Estimates from a network trained on simulations (not calculations)

We ran ML-HSE on antisite Zn on the Sr sublattice in FPSrZn (space group P4/nmm) (remark: further charges may be stable) and found that its (0/-1) level relative to the valence band maximum is 1.12 eV. We ran ML-r2SCAN+rVV10 with HSE06 band edges on antisite Mg on the Si sublattice in Ag2MgSe4Si (space group I-42m) (remark: further charges may be stable) and found that its (0/-1) level relative to the valence band maximum is 0.38 eV. When Au incorporated on the Y sublattice in O3Y2 (space group P-3m1) is calculated with ML-HSE (remark: further charges may be stable), the (0/-1) level relative to the valence band maximum is 1.94 eV. We ran ML-r2SCAN with HSE06 band edges on Bi vacancy in Cs4MgBi2 (space group Pbca) (remark: further charges may be stable) and found that its (0/-1) level relative to the valence band maximum is 1.22 eV. We ran ML-r2SCAN with HSE06 band edges on a Rb vacancy defect in RbOH·H2O (space group Cmc21) (remark: further charges may be stable) and found that its (0/-1) level relative to the valence band maximum is 2.22 eV. We ran ML-HSE on Al incorporated on the Sn sublattice in ordered Sn0.5Ge3.5P5 (space group P1) (remark: further charges may be stable) and found that its (0/-1) level relative to the valence band maximum is 0.10 eV. We ran ML-r2SCAN with HSE06 band edges on C incorporated on the O sublattice in dmitryivanovite (Al2CaO4) (remark: further charges may be stable) and found that its (0/-1) level relative to the valence band maximum is 3.94 eV. When a S vacancy defect in CsFe2S3 (space group Cmcm) is calculated with ML-HSE (remark: further charges may be stable), the (0/-1) level relative to the valence band maximum is 2.25 eV. When Cr incorporated on the Tm sublattice in FMoO4Tm (space group C2/m) is calculated with ML-r2SCAN with HSE06 band edges (remark: further charges may be stable; 4f levels left out), the (0/-1) level relative to the valence band maximum is 4.27 eV. We ran ML-HSE on a Sc vacancy defect in BaLiScSe3 (space group Cmcm) (remark: further charges may be stable) and found that its (0/-1) level relative to the valence band maximum is 0.47 eV. We ran ML-r2SCAN with HSE06 band edges on Mn incorporated on the Dy sublattice in DyO6SbSr2 (space group I4/m) (remark: further charges may be stable; 4f levels left out) and found that its (0/-1) level relative to the valence band maximum is 2.96 eV. When C on N's site in Ba3Ca2Si2N6 (space group C2/c) is calculated with ML-HSE (remark: further charges may be stable), the (0/-1) level relative to the valence band maximum is 1.25 eV. We ran ML-HSE on Ru on Cd's site in Cd4Te3Se (space group R3m) (remark: further charges may be stable) and found that its (0/-1) level relative to the valence band maximum is 1.25 eV. When B incorporated on the Si sublattice in ordered Ge0.5Si0.5 (space group F-43m) is calculated with ML-DD-RSH-CAM (remark: further charges may be stable), the (0/-1) level relative to the valence band maximum is 0.02 eV. When antisite S on the In sublattice in In2S4Zn (space group Fd-3m) is calculated with ML-HSE (remark: further charges may be stable), the (0/-1) level relative to the valence band maximum is 1.69 eV. We ran ML-HSE on N on Te's site in CsAg5Te3 (space group P42/mnm) (remark: further charges may be stable) and found that its (0/-1) level relative to the valence band maximum is 0.23 eV. When N incorporated on the O sublattice in O7SeTe2 (space group Pmn21) is calculated with ML-HSE (remark: further charges may be stable), the (0/-1) level relative to the valence band maximum is 1.28 eV. We ran ML-r2SCAN+rVV10 with HSE06 band edges on Li incorporated on the Cd sublattice in ordered Mg0.5Cd0.5SiAs2 (space group I-4) (remark: further charges may be stable) and found that its (0/-1) level relative to the valence band maximum is 0.04 eV. When a Be vacancy defect in BeS9Si4 (space group P42/mnm) is calculated with ML-HSE (remark: further charges may be stable), the (0/-1) level relative to the valence band maximum is 1.28 eV. We ran ML-r2SCAN with HSE06 band edges on Cs incorporated on the Ba sublattice in BaO8P2Zn2 (space group P21/c) (remark: further charges may be stable) and found that its (0/-1) level relative to the valence band maximum is 1.62 eV. When vanadium incorporated on the Al sublattice in Al4O7Sn (space group Pmn21) is calculated with ML-HSE (remark: further charges may be stable), the (0/-1) level relative to the valence band maximum is 4.22 eV. We ran ML-r2SCAN with HSE06 band edges on B incorporated on the Si sublattice in O2Si (space group C2/c) (remark: further charges may be stable) and found that its (0/-1) level relative to the valence band maximum is 2.74 eV. When Si incorporated on the P sublattice in C17H15N2O3P (space group P-1) is calculated with ML-HSE (remark: further charges may be stable), the (0/-1) level relative to the valence band maximum is 1.22 eV. When C on Bi's site in BiI3 (space group R-3) is calculated with ML-r2SCAN+rVV10 with HSE06 band edges (remark: further charges may be stable), the (0/-1) level relative to the valence band maximum is 1.16 eV. We ran ML-DD-RSH-CAM on Pb on Bi's site in Bi2Te2S (space group R-3m) (remark: further charges may be stable) and found that its (0/-1) level relative to the valence band maximum is 0.00 eV. When Al incorporated on the Si sublattice in GeS3Si (space group P21/c) is calculated with ML-HSE (remark: further charges may be stable), the (0/-1) level relative to the valence band maximum is 0.43 eV. When Cu on Ca's site in SrCaMgP2 (space group Cmc21) is calculated with ML-HSE (remark: further charges may be stable), the (0/-1) level relative to the valence band maximum is 0.31 eV. When O vacancy in TiC4O4 (space group Ibam) is calculated with ML-r2SCAN+rVV10 with HSE06 band edges (remark: further charges may be stable), the (0/-1) level relative to the valence band maximum is 1.51 eV. When C incorporated on the O sublattice in Al2O7Si2 (space group C2/c) is calculated with ML-r2SCAN with HSE06 band edges (remark: further charges may be stable), the (0/-1) level relative to the valence band maximum is 3.61 eV. When antisite In on the Si sublattice in In2O5Si (space group Pnma) is calculated with ML-HSE (remark: further charges may be stable), the (0/-1) level relative to the valence band maximum is 1.20 eV. When N incorporated on the O sublattice in Ba2C2F3O6Y (space group Pbcn) is calculated with ML-r2SCAN with HSE06 band edges (remark: further charges may be stable), the (0/-1) level relative to the valence band maximum is 3.18 eV. When N incorporated on the O sublattice in BaO3Si (space group R-3m) is calculated with ML-r2SCAN with HSE06 band edges (remark: further charges may be stable), the (0/-1) level relative to the valence band maximum is 1.74 eV.